Calculated results with some random noise added

{"compound": "4H-SiC", "space_group": "P63mc", "system": "Mg on Si's site next to interstitial H", "method": "approximate HSE06 hybrid DFT", "binding energy (positive if they attract) (Mg_Si(-2) + H_i(+1) → Mg_Si–H_i(-1)) [eV]": 2.57}
{"compound": "cubic aluminum arsenide", "system": "Be-vacancy pair (Be_Al–V_Al)", "method": "approximate HSE06 hybrid DFT", "remark": "the host may rearrange around Be_Al–v_Al(0); Be_Al–v_Al can rearrange into a lower defect; v_Al(+1) can rearrange into a lower defect; v_Al can rearrange into a lower defect", "binding energy (positive if they attract) (Be_Al(-1) + v_Al(+1) → Be_Al–v_Al(0)) [eV]": 1.06}
{"compound": "2H-MoS2", "space_group": "P63/mmc", "system": "Nb on Mo's site next to a vacancy of S", "method": "approximate HSE06 hybrid DFT", "binding energy (positive if they attract) (between neutral defects) [eV]": -0.16}
{"compound": "c-indium oxide", "system": "Si-Zr pair (Si_In–Zr_In)", "method": "approximate HSE06 hybrid DFT", "binding energy (positive if they attract) (Fermi level at the host's own trapped hole's level) [eV]": 0.22}
{"compound": "monoclinic zirconia", "system": "Ca-Ta pair (Ca_Zr–Ta_Zr)", "method": "approximate HSE06 hybrid DFT", "binding energy (positive if they attract) (Fermi level at mid-gap) [eV]": 0.69}
{"compound": "orthorhombic yttrium fluoride", "system": "S diffusing interstitially, +2 charge state", "method": "approximate r2SCAN meta-GGA", "migration barrier (along [0 1 0]) [eV]": 0.79}
{"compound": "bixbyite scandium oxide", "system": "vanadium diffusing interstitially, +2 charge state, unpaired electrons: 3", "method": "approximate r2SCAN meta-GGA", "migration barrier (in all three dimensions) [eV]": 2.77}
{"compound": "cuprite (cuprous oxide)", "system": "Mg-Zn pair (Mg_Cu–Zn_Cu)", "method": "approximate HSE06 hybrid DFT", "remark": "the host may rearrange around Mg_Cu–Zn_Cu(0)", "binding energy (positive if they attract) (Fermi level at mid-gap) [eV]": 0.23}
{"compound": "hexagonal lanthanum oxide", "system": "migration of the Cl_O–V_O pair, +3 charge state", "method": "approximate r2SCAN meta-GGA", "remark": "The guest and the vacancy have formal charges of one sign, so they may repel, and be kept together only by the definition; In r2SCAN a form with the empty site further from the guest, or the host further rearranged, lies up to 0.2 eV below the lowest compact form", "migration barrier (within the (0 0 1) plane) [eV]": 0.77}
{"compound": "wurtzite AlN", "space_group": "P63mc", "system": "C on N's site next to Li on Al's site", "method": "approximate HSE06 hybrid DFT", "remark": "C_N–Li_Al(+5) can rearrange into a lower defect; C_N–Li_Al(+5) may not be converged; C_N–Li_Al can rearrange into a lower defect; C_N(+4) may not be converged", "binding energy (positive if they attract) (C_N(+4) + Li_Al(+1) → C_N–Li_Al(+5)) [eV]": 5.84}
{"compound": "cubic diamond (carbon)", "system": "Ge-Sn pair (Ge_C–Sn_C)", "method": "approximate HSE06 hybrid DFT", "remark": "Ge_C–Sn_C(+2) may not be converged; Ge_C–Sn_C(+1) may not be converged", "transition level above valence band (+2/+1) [eV]": 0.23}
{"compound": "B4 zinc oxide", "system": "F-Na pair (F_O–Na_Zn)", "method": "approximate HSE06 hybrid DFT", "remark": "a level of Na_Zn may be missing", "binding energy (positive if they attract) (Fermi level at the valence band's top) [eV]": 1.22}
{"compound": "α-Al2O3", "space_group": "R-3c", "system": "N on O's site next to a vacancy of Al", "method": "approximate HSE06 hybrid DFT", "remark": "N_O–v_Al can rearrange into a lower defect; the host may rearrange around v_Al(+1); v_Al can rearrange into a lower defect", "binding energy (positive if they attract) (N_O(+3) + v_Al(+1) → N_O–v_Al(+4)) [eV]": 5.3}
{"compound": "zinc-blende gallium arsenide", "system": "Cu-Mg pair (Cu_Ga–Mg_Ga)", "method": "approximate HSE06 hybrid DFT", "binding energy (positive if they attract) (Cu_Ga(-2) + Mg_Ga(-1) → Cu_Ga–Mg_Ga(-3)) [eV]": -0.64}
{"compound": "α-quartz silica", "space_group": "P3_221", "system": "P-O pair (P_Si–O_i)", "method": "approximate HSE06 hybrid DFT", "transition level below conduction band (+1/0) [eV]": 5.09}
{"compound": "monoclinic gallium oxide", "system": "C-vacancy pair (C_O–V_O)", "method": "approximate HSE06 hybrid DFT", "remark": "C_O–v_O(+6) may not be converged; the host may rearrange around C_O–v_O(+4); the host may rearrange around C_O–v_O(+6)", "transition level below conduction band (+6/+4) [eV]": 3.05}
{"compound": "InGaZnO4", "space_group": "P2/m", "system": "Li on Zn's site next to a vacancy of In, an ordered alloy", "method": "approximate HSE06 hybrid DFT", "remark": "Li_Zn–v_In(-4) may not be converged; Li_Zn–v_In can rearrange into a lower defect", "binding energy (positive if they attract) (Li_Zn(-1) + v_In(-3) → Li_Zn–v_In(-4)) [eV]": -1.24}
{"compound": "baddeleyite-type hafnium oxide", "system": "W-vacancy pair (W_Hf–V_Hf)", "method": "approximate HSE06 hybrid DFT", "remark": "the host may rearrange around W_Hf–v_Hf(0); W_Hf–v_Hf can rearrange into a lower defect; the host may rearrange around v_Hf(0)", "binding energy (positive if they attract) (between neutral defects) [eV]": 2.9}
{"compound": "rutile SnO2", "space_group": "P42/mnm", "system": "N on O's site next to interstitial H", "method": "approximate HSE06 hybrid DFT", "transition level above valence band (+2/+1) [eV]": 0.49}
{"compound": "argutite (germanium dioxide)", "system": "Ga-Sb pair (Ga_Ge–Sb_Ge)", "method": "approximate HSE06 hybrid DFT", "binding energy (positive if they attract) (Fermi level at mid-gap) [eV]": 0.71}
{"compound": "diamond-cubic germanium", "system": "S-Sb pair (S_Ge–Sb_Ge)", "method": "approximate HSE06 hybrid DFT", "binding energy (positive if they attract) (Fermi level at the conduction band's bottom) [eV]": 1.21}
{"compound": "CaF2", "space_group": "Fm-3m", "system": "vacancy of F next to interstitial H", "method": "approximate HSE06 hybrid DFT", "remark": "the atom fills the vacancy", "transition level above valence band (+2/0) [eV]": 4.83}
{"compound": "zinc-blende GaP", "space_group": "F-43m", "system": "S on P's site next to a vacancy of Ga", "method": "approximate HSE06 hybrid DFT", "transition level above valence band (-1/-2) [eV]": 0.26}
{"compound": "zinc-blende boron arsenide", "system": "Ni diffusing interstitially, neutral", "method": "approximate r2SCAN meta-GGA", "migration barrier (in all three dimensions) [eV]": 1.01}
{"compound": "sinoite (disilicon dinitride oxide)", "system": "vacancy-vacancy pair (V_N–V_Si)", "method": "approximate HSE06 hybrid DFT", "remark": "v_N–v_Si(-2) can rearrange into a lower defect; v_N–v_Si can rearrange into a lower defect; v_N(0) can rearrange into a lower defect; v_N can rearrange into a lower defect; the host may rearrange around v_Si(-2); v_Si can rearrange into a lower defect", "binding energy (positive if they attract) (v_N(0) + v_Si(-2) → v_N–v_Si(-2)) [eV]": 4.82}
{"compound": "hexagonal boron nitride", "system": "vanadium diffusing interstitially, +2 charge state, unpaired electrons: 3", "method": "approximate HSE06 hybrid DFT", "migration barrier (within the (0 0 1) plane) [eV]": 1.64}
{"compound": "cubic Y2O3", "space_group": "Ia-3", "system": "vacancy of O next to interstitial H", "method": "approximate HSE06 hybrid DFT", "binding energy (positive if they attract) (v_O(-1) + H_i(-1) → v_O–H_i(-2)) [eV]": -0.05}
{"compound": "zircon-type ZrSiO4", "system": "P-P pair (P_Si–P_Si)", "method": "approximate HSE06 hybrid DFT", "transition level below conduction band (0/-2) [eV]": 0.76}
{"compound": "rhombohedral perovskite lanthanum aluminate", "system": "Sr-Sr pair (Sr_La–Sr_La)", "method": "approximate HSE06 hybrid DFT", "remark": "the host may rearrange around Sr_La–Sr_La(+1)", "binding energy (positive if they attract) (Sr_La(0) + Sr_La(+1) → Sr_La–Sr_La(+1)) [eV]": -0.09}
{"compound": "zinc-blende ZnSe", "space_group": "F-43m", "system": "Li on Zn's site next to a vacancy of Zn", "method": "approximate HSE06 hybrid DFT", "remark": "Li_Zn–v_Zn can rearrange into a lower defect", "transition level above valence band (0/-1) [eV]": -0.01}
{"compound": "HZO", "space_group": "Pc", "system": "Al-Sc pair (Al_Hf–Sc_Hf), an ordered alloy", "method": "approximate HSE06 hybrid DFT", "remark": "the host may rearrange around Al_Hf–Sc_Hf(0)", "transition level above valence band (0/-2) [eV]": 1.65}
{"compound": "diamond cubic silicon", "system": "Bi-Ga pair (Bi_Si–Ga_Si)", "method": "approximate HSE06 hybrid DFT", "binding energy (positive if they attract) (Fermi level at mid-gap) [eV]": 0.56}